Machine-learning estimates, not calculations

According to surrogate r2SCAN+rVV10, the Ir(111)/Li3Sb(100) interface (remark: this method failed a lab check: work of separation) has a W_sep of 2.34 J/m². At the surrogate r2SCAN+rVV10 level, a film of Pt3Sn(111) on ZnF2(110) (remark: this method failed a lab check: a work of adhesion's change between two substrates) shows a W_sep of 0.77 J/m². At the surrogate r2SCAN+rVV10 level, the LaSn3(100)/Ta2GaC(0001) interface shows a W_sep of 3.3 J/m². According to surrogate r2SCAN+rVV10, P4/mmm NbIr(100) on Pm-3m TiIr3(111) has a W_sep of 5.12 J/m².